Estimates for ideal, clean interfaces

- Pna21 MgSiN2(010) on R-3c InF3(10-14): ML-estimated r2SCAN+rVV10 work per unit area to separate the interface into two free surfaces 2.64 J m⁻²
- bcc V(100)/rhombohedral BaGeF6(11-20): ML-estimated r2SCAN+rVV10 (remark: this method failed a lab check: work of separation) work per unit area to separate the interface into two free surfaces 0.96 J m⁻²
- tetragonal V5Si3(101)/CsCl-type HoHg(110): ML-estimated r2SCAN+rVV10 work per unit area to separate the interface into two free surfaces 2.85 J m⁻²
- cubic Mo3Ga(100)/ε-Cu15Si4(100): ML-estimated r2SCAN+rVV10 work per unit area to separate the interface into two free surfaces 4.26 J m⁻²
- cubic TaN(100)/rhombohedral KErTe2(10-14): ML-estimated r2SCAN+rVV10 (remark: this method failed a lab check: work of separation) work per unit area to separate the interface into two free surfaces 0.99 J m⁻²
- monoclinic InTaO4(010)/rhombohedral Bi2Se3(0001): ML-estimated r2SCAN+rVV10 work per unit area to separate the interface into two free surfaces 0.34 J m⁻²
- tetragonal Hf3Te2(001)/orthorhombic Ti6Ge5(010): ML-estimated r2SCAN+rVV10 work per unit area to separate the interface into two free surfaces 0.81 J m⁻²
- P63/mmc Zn(0001) on Fm-3m TbN(100): ML-estimated r2SCAN+rVV10 (remark: this method failed a lab check: work of separation) work per unit area to separate the interface into two free surfaces 1.13 J m⁻²
- cubic TiW(110) [bcc (110)]/tetragonal TaP(001): ML-estimated r2SCAN+rVV10 work per unit area to separate the interface into two free surfaces 4.83 J m⁻²
- cubic Mo3Ga(111)/hexagonal Ti2InN(0001): ML-estimated r2SCAN+rVV10 work per unit area to separate the interface into two free surfaces 4.43 J m⁻²
- cubic YZn(100)/body-centered tetragonal In(110): ML-estimated r2SCAN+rVV10 work per unit area to separate the interface into two free surfaces 2.27 J m⁻²
- hexagonal Sr(10-10)/cubic PbS(111): ML-estimated r2SCAN+rVV10 (remark: this method failed a lab check: work of separation) work per unit area to separate the interface into two free surfaces 1.53 J m⁻²
- P-3m1 PtTe2(0001) on Fm-3m RbBr(110): ML-estimated r2SCAN+rVV10 (remark: this method failed a lab check: work of separation) work per unit area to separate the interface into two free surfaces 0.23 J m⁻²
- tetragonal Sr4P2O(001)/trigonal GaPO4(10-12): ML-estimated r2SCAN+rVV10 work per unit area to separate the interface into two free surfaces 1.71 J m⁻²
- cubic NbO(100)/TiSi2(001) (Cmcm): ML-estimated r2SCAN+rVV10 work per unit area to separate the interface into two free surfaces 3.4 J m⁻²
- cubic YP(100)/tetragonal TaMoN(001): ML-estimated r2SCAN+rVV10 work per unit area to separate the interface into two free surfaces 1.23 J m⁻²
- bcc K(100)/η′-Cu6Sn5(001): ML-estimated r2SCAN+rVV10 work per unit area to separate the interface into two free surfaces 1.18 J m⁻²
- Ag(111)/α-MoB-structured WB(110): ML-estimated r2SCAN+rVV10 (remark: this method has passed no lab check, and failed one on pairs that react) reversible work per unit area to separate the interface into two free surfaces 2.2 J m⁻²
- bcc Li(100)/tetragonal Ti5Si4(101): ML-estimated r2SCAN+rVV10 work per unit area to separate the interface into two free surfaces 2.07 J m⁻²
- 6H SiC(10-10)/orthorhombic YCuS2(100): ML-estimated r2SCAN+rVV10 work per unit area to separate the interface into two free surfaces 1.52 J m⁻²
- CsCl-type TmTl(110)/rhombohedral Bi2GeTe4(0001): ML-estimated r2SCAN+rVV10 (remark: this method failed a lab check: work of separation) work per unit area to separate the interface into two free surfaces 1.22 J m⁻²
- half-Heusler YPtSb(110)/cubic TiNiSn(110): ML-estimated r2SCAN+rVV10 work per unit area to separate the interface into two free surfaces 2.3 J m⁻²
- Al(111)/wolframite-structured MgWO4(010): ML-estimated r2SCAN+rVV10 (remark: this method failed a lab check: a work of adhesion's change between two substrates) reversible work per unit area to separate the interface into two free surfaces 0.64 J m⁻²
- monoclinic NbTe2(20-1)/hexagonal Be(0001): ML-estimated r2SCAN+rVV10 work per unit area to separate the interface into two free surfaces 0.48 J m⁻²
- I41/amd Mo2N(001) on Fm-3m PbTe(100): ML-estimated r2SCAN+rVV10 (remark: this method failed a lab check: work of separation) work per unit area to separate the interface into two free surfaces 1.25 J m⁻²
- La(001)/GeO2(101) (rutile type): ML-estimated r2SCAN+rVV10 (remark: this method failed a lab check: a work of adhesion's change between two substrates) reversible work per unit area to separate the interface into two free surfaces 3.83 J m⁻²
- cubic Pd16S7(110)/TiSi2-type RuAl2(111): ML-estimated r2SCAN+rVV10 (remark: this method failed a lab check: work of separation) work per unit area to separate the interface into two free surfaces 3.49 J m⁻²
- Pnma Cr3C2(001) on Pnma PdGe(011): ML-estimated r2SCAN+rVV10 work per unit area to separate the interface into two free surfaces 2.8 J m⁻²
- cubic TiW(110) [bcc (110)]/cubic FeCo(110): ML-estimated r2SCAN+rVV10 work per unit area to separate the interface into two free surfaces 5.43 J m⁻²
- C49 ZrSi2(001)/cubic MgSe(100): ML-estimated r2SCAN+rVV10 (remark: this method failed a lab check: work of separation) work per unit area to separate the interface into two free surfaces 0.8 J m⁻²
- orthorhombic RuB2(110)/orthorhombic Sr2Sn(100): ML-estimated r2SCAN+rVV10 (remark: this method failed a lab check: work of separation) work per unit area to separate the interface into two free surfaces 1.44 J m⁻²
- P63/mmc PtSn(10-11) on P63/mmc NbSe2(0001): ML-estimated r2SCAN+rVV10 work per unit area to separate the interface into two free surfaces 1.17 J m⁻²